Estimated by a model fitted to DFT

theta-Al2O3 (C2/m), Se_O substitution paired with a Be atom at an interstitial site | ML-HSE06 | neutral complex dissociation energy 0.4 eV
bixbyite Sc2O3, Sr_Sc-H_i complex | surrogate HSE06 | binding energy (positive if they attract) (Sr_Sc(0) + H_i(+1) → Sr_Sc–H_i(+1)) 0.19 eV